Values estimated by a neural network for real and hypothetical materials (not simulated directly)

When a nitrogen atom occupying a selenium lattice site in tetragonal Zn₃BeSe₄ (I-42m) (at the chemical potential limit most favorable to the defect) is calculated with ML-r²SCAN with HSE06 band edges (remark: further charges may be stable), the formation energy ΔEf with the Fermi level at the center of the bandgap is 2.13 eV. We ran ML-r²SCAN+rVV10 with HSE06 band edges on Se on S's site in Se11S (C2) (in the growth that favours it most) (remark: further charges may be stable) and found that its formation energy ΔEf with the Fermi level at the center of the bandgap is -0.09 eV. We ran ML-r²SCAN with HSE06 band edges on a bismuth antisite on the scandium site in triclinic BiScTe₂O₈ (P-1) (at the chemical potential limit most favorable to the defect) (remark: further charges may be stable) and found that its formation energy ΔEf with the Fermi level at the center of the bandgap is 0.68 eV. When the antimony interstitial in tetragonal AgCd₂AlTe₄ (I-42m) is calculated with an ML model of the study of a defect (r²SCAN, against HSE06's band edges) (remark: further charges may be stable), the ΔEf of the defect at midgap under optimal growth conditions for its formation is 2.43 eV. When a cadmium atom occupying a zirconium lattice site in monoclinic Y₂MgZrO₆ (P2₁/c) is calculated with an ML model of the study of a defect (r²SCAN, against HSE06's band edges, with one trapped carrier's self-interaction removed) (remark: further charges may be stable), the ΔEf of the defect at midgap under optimal growth conditions for its formation is -0.21 eV. We ran ML-r²SCAN with HSE06 band edges on a chlorine atom occupying an oxygen lattice site in trigonal Sr₂₄Hf₅WO₃₆ (P-3) (at the chemical potential limit most favorable to the defect) (remark: further charges may be stable) and found that its formation energy ΔEf with the Fermi level at the center of the bandgap is 1.15 eV. We ran an ML model of the study of a defect (r²SCAN, against HSE06's band edges, with one trapped carrier's self-interaction removed) on the hydrogen interstitial in orthorhombic Rb₂Pb₃S₄ (Fmmm) (remark: further charges may be stable) and found that its ΔEf of the defect at midgap under optimal growth conditions for its formation is 1.15 eV. We ran ML-r²SCAN with HSE06 band edges on a beryllium antisite on the molybdenum site in monoclinic Be₁₅MoO₁₆ (Cm) (at the chemical potential limit most favorable to the defect) (remark: further charges may be stable) and found that its formation energy ΔEf with the Fermi level at the center of the bandgap is 0.84 eV. When a silicon antisite on the tin site in orthorhombic Si₇Sn₃Pb₉O₂₉ (Fdd2) (at the chemical potential limit most favorable to the defect) is calculated with ML-r²SCAN with HSE06 band edges (remark: further charges may be stable), the formation energy ΔEf with the Fermi level at the center of the bandgap is 1.00 eV. When a manganese atom occupying an indium lattice site in monoclinic InAlTe₃ (Cc) (at the chemical potential limit most favorable to the defect) is calculated with ML-r²SCAN+rVV10 with HSE06 band edges (remark: further charges may be stable), the formation energy ΔEf with the Fermi level at the center of the bandgap is 0.10 eV. We ran ML-r²SCAN+rVV10 with HSE06 band edges on N on S's site in K5Tm3Sc2S10 (C2/c) (in the growth that favours it most) (remark: further charges may be stable) and found that its formation energy ΔEf with the Fermi level at the center of the bandgap is 1.47 eV. When the hydrogen interstitial in trigonal SiS₂ (silicon(IV) sulfide) (P-3m1) is calculated with an ML model of the study of a defect (r²SCAN+rVV10, against HSE06's band edges) (remark: further charges may be stable), the ΔEf of the defect at midgap under optimal growth conditions for its formation is 1.00 eV. When Pt on Si's site in CdSiAsP (I212121) (in the growth that favours it most) is calculated with ML-r²SCAN with HSE06 band edges (remark: further charges may be stable), the formation energy ΔEf with the Fermi level at the center of the bandgap is 2.67 eV. When the fluorine self-interstitial in rhombohedral LiSbF₆ (lithium antimony hexafluoride) (R-3) (at the chemical potential limit most favorable to the defect) is calculated with ML-r²SCAN with HSE06 band edges (remark: further charges may be stable), the formation energy ΔEf with the Fermi level at the center of the bandgap is 2.22 eV. We ran an ML model of the study of a defect (r²SCAN+rVV10, against HSE06's band edges) on an oxygen vacancy defect in trigonal SrBeZnSO₂ (P3m1) (remark: further charges may be stable) and found that its ΔEf of the defect at midgap under optimal growth conditions for its formation is 1.70 eV. We ran an ML model of the study of a defect (r²SCAN, against HSE06's band edges) on Au on Cu's site in Cu3PSe2S2 (Pmn21) (remark: further charges may be stable) and found that its ΔEf of the defect at midgap under optimal growth conditions for its formation is 0.63 eV. We ran ML-r²SCAN+rVV10 with HSE06 band edges on an oxygen atom occupying an arsenic lattice site in tetragonal MgCdSn₂As₄ (I-4) (at the chemical potential limit most favorable to the defect) (remark: further charges may be stable) and found that its formation energy ΔEf with the Fermi level at the center of the bandgap is 3.02 eV. When a phosphorus atom occupying a sulfur lattice site in hexagonal CdS (cadmium monosulfide) (P6₃mc) (at the chemical potential limit most favorable to the defect) is calculated with ML-r²SCAN+rVV10 with HSE06 band edges (remark: further charges may be stable), the formation energy ΔEf with the Fermi level at the center of the bandgap is 1.16 eV. When a fluorine atom occupying an oxygen lattice site in monoclinic LaY₇O₁₂ (C2/c) (at the chemical potential limit most favorable to the defect) is calculated with ML-r²SCAN with HSE06 band edges (remark: further charges may be stable), the formation energy ΔEf with the Fermi level at the center of the bandgap is -1.13 eV. When a sulfur atom occupying a phosphorus lattice site in rhombohedral ZnAlPSe (R3m) (at the chemical potential limit most favorable to the defect) is calculated with ML-r²SCAN with HSE06 band edges (remark: further charges may be stable), the formation energy ΔEf with the Fermi level at the center of the bandgap is 0.27 eV. When a cobalt atom occupying a beryllium lattice site in β-beryllium monoxide (at the chemical potential limit most favorable to the defect) is calculated with ML-r²SCAN with HSE06 band edges (remark: further charges may be stable), the formation energy ΔEf with the Fermi level at the center of the bandgap is 1.73 eV. When Cl on O's site in BaSr2MgSi2O8 (P-3m1) (in the growth that favours it most) is calculated with ML-r²SCAN with HSE06 band edges (remark: further charges may be stable), the formation energy ΔEf with the Fermi level at the center of the bandgap is 2.26 eV. When a fluorine atom occupying an oxygen lattice site in monoclinic CuZr₂O₅ (P2₁) (at the chemical potential limit most favorable to the defect) is calculated with ML-r²SCAN with HSE06 band edges (remark: further charges may be stable), the formation energy ΔEf with the Fermi level at the center of the bandgap is 0.03 eV. We ran ML-r²SCAN with HSE06 band edges on a lanthanum atom occupying a strontium lattice site in monoclinic Sr₃B₂S₆ (C2/c) (at the chemical potential limit most favorable to the defect) (remark: further charges may be stable) and found that its formation energy ΔEf with the Fermi level at the center of the bandgap is 0.39 eV. We ran an ML model of the study of a defect (r²SCAN+rVV10, against HSE06's band edges) on interstitial H in AlSi2C2N (Cmc21) (remark: further charges may be stable) and found that its ΔEf of the defect at midgap under optimal growth conditions for its formation is 2.31 eV. When Si on Al's site in Cu2InAlTe4 (I-42m) (in the growth that favours it most) is calculated with ML-r²SCAN+rVV10 with HSE06 band edges (remark: further charges may be stable), the formation energy ΔEf with the Fermi level at the center of the bandgap is 0.69 eV. When a carbon atom occupying an oxygen lattice site in monoclinic AlIn₆FeO₁₂ (P2₁) (at the chemical potential limit most favorable to the defect) is calculated with ML-r²SCAN with HSE06 band edges (remark: further charges may be stable), the formation energy ΔEf with the Fermi level at the center of the bandgap is 3.71 eV. When interstitial H in HfSnO4 (Cmmm) is calculated with an ML model of the study of a defect (r²SCAN, against HSE06's band edges, with one trapped carrier's self-interaction removed) (remark: further charges may be stable), the ΔEf of the defect at midgap under optimal growth conditions for its formation is 0.06 eV. We ran an ML model of the study of a defect (r²SCAN, against HSE06's band edges, with one trapped carrier's self-interaction removed) on Sr on Y's site in YAgO2 (R-3m) (remark: further charges may be stable) and found that its ΔEf of the defect at midgap under optimal growth conditions for its formation is 0.13 eV. We ran ML-r²SCAN with HSE06 band edges on S vacancy in Mg6SnMoS8 (Ccc2) (in the growth that favours it most) (remark: further charges may be stable) and found that its formation energy ΔEf with the Fermi level at the center of the bandgap is 2.41 eV. We ran ML-r²SCAN with HSE06 band edges on a magnesium atom occupying a zinc lattice site in rhombohedral Zn₃InGaO₆ (R3m) (at the chemical potential limit most favorable to the defect) (remark: further charges may be stable) and found that its formation energy ΔEf with the Fermi level at the center of the bandgap is 0.17 eV. When a titanium atom occupying an aluminum lattice site in orthorhombic La₂AuAlSe₅ (Cmc2₁) (at the chemical potential limit most favorable to the defect) is calculated with ML-r²SCAN with HSE06 band edges (remark: further charges may be stable), the formation energy ΔEf with the Fermi level at the center of the bandgap is 0.66 eV.